Sr3In4Ge4 [Immm] by ML-r2SCAN -> free-carrier plasma frequency 3.60 eV
ordered Ga0.75Al0.25Sb [P-43m], Mg on the Al site by ML-DD-RSH-CAM (remark: further charges may be stable) -> (1-/0) level relative to the valence band maximum 0.00 eV
InP/In0.1875Al0.8125As0.8125Sb0.1875 on In0.75Al0.25As(001) by ML-HSE06 + spin-orbit coupling (remark: this method failed a lab check) -> conduction band offset (In0.1875Al0.8125As0.8125Sb0.1875 relative to InP) 0.57 eV
Ac5 Ag2 Bi1 [I4/mcm] by ML-r2SCAN -> modulus of elasticity in shear 13.8 GPa